Zr2PbBaS6 (P4/mmm) / ML-HSEsol / estimated band-gap energy: 1.25 eV
Bi3AlBa4S10 (P2_1/c) / ML-HSE06 / estimated band-gap energy: 2.41 eV
Dy3Ba7Ge2Sb3O22 (P2_1) / ML-G0W0 with spin-orbit coupling (remark: 4f levels left out) / estimated band-gap energy: 4.82 eV
C12H10As2N2 (Cc) / ML-HSE06 / estimated band-gap energy: 3.42 eV
PbRb3Br5 (P2_12_12_1) / ML-HSE06 / estimated band-gap energy: 4.61 eV
Ca3Rb4F10 (P1) / ML-HSE06 / estimated band-gap energy: 8.27 eV
Ca2Ag2Pb4Se5O26 (P21/m) / ML-HSE06 / estimated band-gap energy: 2.53 eV
Hg2Ga8SnSe3S13 (R3m) / ML-HSE06 / estimated band-gap energy: 1.25 eV
CdMg4O5 (I4/m) / ML-HSE06 / estimated band-gap energy: 4.06 eV
RuMnSrO5 (C2) / ML-HSE06 / estimated band-gap energy: 1.52 eV
NiZnTe4O10 (P1) / ML-PBE0 / estimated band-gap energy: 4.92 eV
CdBrH (R3m) / ML-HSE06+D3 / estimated band-gap energy: 3.26 eV
Ti3PoCl7 (P3m1) / ML-HSE06 / estimated band-gap energy: 1.60 eV
SnCaS2 (C2/c) / ML-HSE06 / estimated band-gap energy: 1.22 eV
GdKSiO4 (I-4) / ML-HSE06 / estimated band-gap energy: 6.36 eV
BiNi2Zr2Te4 (Pnnm) / ML-HSE06 / estimated band-gap energy: 0.00 eV
Pd6TiLi (P4/mmm) / ML-HSE06 / estimated band-gap energy: 0.00 eV
IrPdTe (C2/m) / ML-HSE06 / estimated band-gap energy: 0.00 eV
IrMnCa2O6 (P2_1/m) / ML-HSE06 / estimated band-gap energy: 0.49 eV
Sr3Cd3HfSn5O18 (P21/m) / ML-HSE06 / estimated band-gap energy: 3.41 eV
Ga2Sc5NaSiTe9 (R3m) / an ML model of an optimally tuned hybrid with spin-orbit coupling / estimated band-gap energy: 0.61 eV
Ga4Sb3P (Imma) / ML-HSE06+D3 / estimated band-gap energy: 0.40 eV
BeCs2SiS4 (Fddd) / ML-HSE06 / estimated band-gap energy: 4.39 eV
CdK2CsCl5 (Immm) / ML-HSE06 / estimated band-gap energy: 4.91 eV
AgPt9CsGeAs2 (Amm2) / ML-HSEsol / estimated band-gap energy: 0.00 eV
Zn4Mg11SiTe16 (I-42m) / ML-HSEsol / estimated band-gap energy: 1.39 eV
VTeO4Cl (P2_1) / ML-HSE06 / estimated band-gap energy: 3.27 eV
CuAu31S16 (R-3m) / ML-GW (G₀W₀@r2SCAN) / estimated band-gap energy: 2.50 eV
Os2Sr3Ba4Cs6O18 (P-1) / ML-GW (G₀W₀@r2SCAN) / estimated band-gap energy: 2.32 eV
CsSbTe2 (Pnma) / ML-HSE06 / estimated band-gap energy: 1.35 eV
NaFe2(AsO4)(SO4)2 (P-1) / ML-HSE06 / estimated band-gap energy: 3.63 eV
Sn6SiO8 (P6_3mc) / ML-GW (G₀W₀@r2SCAN) / estimated band-gap energy: 3.27 eV